These calculated values have been blurred a little, so none is exact.

For the GaSb–Al0.375Ga0.625Sb heterointerface, strained to GaSb (001), the electron barrier from the first layer into the second at the approximate HSE06 + SOC level of theory is 0.21 eV.
Approximate r2SCAN meta-GGA | Mg in place of Al or Ga at the interface of Al0.5Ga0.5As on GaAs(001) (1.56×10¹⁴ per cm²) | energy relative to the main interface site (in place of Ga, in the second atomic layer of GaAs) | about 0.03 eV
Modelling O on N's site next to Ti on Al's site in wurtzite AlN (P63mc) with approximate r2SCAN meta-GGA, one finds that the transition level above valence band (0/-1) is 4.90 eV.
Note on the Cu(111)–GeO2(100) (rutile structure) interface (remark: this method failed a lab check: a work of adhesion's change between two substrates): work of separation with approximate r²SCAN+rVV10 is 0.48 J/m².
Going by approximate r2SCAN meta-GGA, the migration barrier (in all three dimensions) for diffusion of the F_O-V_O complex in titanium(IV) oxide (P42/mnm, rutile, charge state +3) (remark: The guest and the vacancy have formal charges of one sign, so they may repel, and be kept together only by the definition) should be about 1.32 eV.
The predicted unrelaxed work of separation for Pb3Nb on top of a-Al2O3 (remark: a learned potential made the glass), using approximate r2SCAN meta-GGA, is 0.1 J/m².
For the binding energy (positive if they attract) (Si_Al(+1) + H_i(-1) → Si_Al–H_i(0)) of the H_i-Si_Al complex in sapphire (aluminum(III) oxide), approximate HSE06 hybrid DFT yields 0.48 eV.
If approximate r2SCAN meta-GGA is used for Ag in Cu at 450 K, the resulting free energy of segregation to grain boundaries is about -0.25 eV.
Property: migration barrier (in all three dimensions); system: vacancy-mediated vanadium diffusion on the Ti sublattice in titanium (P63/mmc, hcp) (remark: The search reached its limit of time before it had tried every likely hop, so a lower path is likelier than usual); approximate r2SCAN meta-GGA value: 1.07 eV.
With approximate HSE06 hybrid DFT, the metastable transition level below conduction band (0/-1) for the O_i-Al_Ga complex in β-gallium sesquioxide is 0.2 eV.
For a system consisting of F on O's site next to Sr on Hf's site in HfZrO4 (Pc, an ordered alloy), the approximate r2SCAN meta-GGA binding energy (positive if they attract) (F_O(+1) + Sr_Hf(-2) → F_O–Sr_Hf(-1)) is about 0.7 eV.
